Machine-learning estimates, not calculations

We ran ML-estimated r2SCAN+rVV10 on Nb3Si(100)/Zr3GeO8(001) (remark: this method failed a lab check: work of separation) and found that its work of separation is 2.6 J/m².

We ran ML-estimated r2SCAN+rVV10 on Re(10-10)/LaN(100) (remark: this method failed a lab check: work of separation) and found that its work of separation is 2.39 J/m².

When AlTaO4(001)/BaSiO3(001) is calculated with ML-estimated r2SCAN+rVV10, the work of separation is 1.34 J/m².

When I41md NbAs(001) on Pm-3m YAg(110) is calculated with ML-estimated r2SCAN+rVV10, the work of separation is 3.08 J/m².